Learned estimates of DFT results for known or invented materials (not calculations).

When O_i in Hf2MoO7 (I41/acd) (in the growth limit that most favours this defect) is calculated with ML-r2SCAN with HSE06 band edges (remark: further charges may be stable), the formation energy with Fermi level in mid gap is 2.5 eV.
We ran ML-r2SCAN on LiPrO2 (P21/c) and found that its static dielectric constant is 20.
We ran ML-r2SCAN on the (111) surface of RaCaGaF7 (P2/c) (from the bulk band edges) and found that its ionization energy is 8.8 eV.
We ran ML-r2SCAN on Ce7Fe28SiGe9B28 (C222) and found that its bulk modulus is 163 GPa.
When In (101) on MgTiO3 (0001) is calculated with ML-r2SCAN+rVV10 with HSE06 band edges, the electron barrier is 1.5 eV.
We ran ML-r2SCAN on Tl3Rh deposited on amorphous HfO2 (remark: a learned potential made the glass) and found that its unrelaxed work of separation is 0.3 J/m².
We ran ML-r2SCAN on non-crystalline Hf34Mg6.5O29.8N29.8 (remark: a learned potential made the glass) and found that its static dielectric constant is 23.
We ran ML-r2SCAN on non-crystalline germanium-antimony-selenium (14 at.% Ge, 21 at.% Sb and 65 at.% Se) (remark: a learned potential made the glass) and found that its static dielectric constant is 15.
When non-crystalline Y19.9Si12Al5.6O62.4 is calculated with ML-r2SCAN+rVV10 (remark: a learned potential made the glass), the density is 4.1 g/cm³.
We ran ML-r2SCAN with HSE06 band edges on TiGa3 in contact with Si (001) (remark: this method failed a lab check) and found that its electron barrier is 0.4 eV.
When the SrSnO3/AgTa0.5Nb0.5O3 heterojunction on Ba0.5Ca0.5Zr0.5Hf0.5O3(001) is calculated with an ML model of a dielectric-dependent hybrid with spin–orbit coupling (remark: this method failed a lab check), the hole barrier from the first layer into the second is -1.2 eV.
We ran ML-r2SCAN+rVV10 on the (110) surface of Th3LaC4 (P4/mmm) and found that its work function is 2.6 eV.
When NaPS (Pnma) is calculated with ML-r2SCAN (remark: without LO-TO splitting), the highest zone-center phonon is 552 cm⁻¹.
We ran ML-r2SCAN on a stack with a mixed oxide of tantalum (50%) and niobium (50%) between amorphous SiO2 and amorphous HfO2 at a coverage of 10.9×10¹⁴ cations/cm² (remark: a learned potential made the glass; this method failed a lab check; the HfO2 is largely crystalline) and found that its threshold shift is -0.22 V.
We ran ML-r2SCAN, from the Fermi surface on Cu2Ru2O5 (P-1) and found that its mean plasma frequency is 1.0 eV.
We ran ML-r2SCAN+rVV10 on Ba2SnTe2O2 (P21/m) (remark: without LO-TO splitting) and found that its highest zone-center phonon is 542 cm⁻¹.
When tavorite-type Fe(SO4)F (P-1) (evaluated at temperature T = 300 K) is calculated with ML-r2SCAN+U, the isotopically pure lattice thermal conductivity is 3 W/(m K).
When Ti5NbAl2 (I4/mmm) is calculated with ML-r2SCAN, the predicted band gap is 0.0 eV.
When the (110) surface of CaSe (Pm-3m) (from the bulk band edges) is calculated with ML-HSE06, the ionization energy is 4.4 eV.
We ran ML-r2SCAN+rVV10 on a film of chalcopyrite CaGeN2 (100) on orthorhombic LaOS (110) (remark: this method failed a lab check) and found that its work of separation is 1.6 J/m².
We ran ML-r2SCAN on crystalline ZrAlC2 on amorphous ZrO2 with 4.5 O/nm² between them (remark: a learned potential made the glass) and found that its unrelaxed work of separation is 3.7 J/m².
When Y3SbO3 (C2/m) is calculated with ML-r2SCAN, the electron effective mass is 2.7 electron masses.
When MgNiGeO4 (Pnma) is calculated with ML-HSE06, the predicted band gap is 4.5 eV.
We ran ML-r2SCAN on the (001) TiNb2Co surface (P4/nmm) and found that its surface energy is 2.3 J/m².
When Ca4Y28TaAl7Re24 (P-6) is calculated with ML-r2SCAN, the bulk modulus is 91 GPa.
We ran ML-r2SCAN+rVV10 with HSE06 band edges on NiAl (110) on Y2O3 (110) and found that its electron barrier is 2.1 eV.
When non-crystalline Si20.3B13.3Al7.9O31N27.5 is calculated with ML-r2SCAN+rVV10 (remark: a learned potential made the glass), the density is 2.6 g/cm³.
When amorphous Zn71Te21Sn8 oxide is calculated with ML-r2SCAN+rVV10 (remark: a learned potential made the glass), the Young's modulus is 80 GPa.
When non-crystalline Si29.5Y8.8O40.7N21 is calculated with ML-r2SCAN (remark: a learned potential made the glass), the formation energy is -2.4 eV/atom.
We ran ML-GW (G0W0 from HSE06) on SiSe3 (P21/m) and found that its predicted band gap is 1.8 eV.
We ran ML-r2SCAN+rVV10 on Ba2Zn4BiAs3 (P-4m2) and found that its predicted band gap is 0.0 eV.
We ran ML-HSE06 on the (130) K2Cu2HfTe4 surface (C222) (from the bulk band edges) and found that its ionization energy is 4.5 eV.